Ga3PtSi2 (P4mm, tetragonal) by ML-DFT (r2SCAN) -> ε″ (interband, 2 eV) 20.7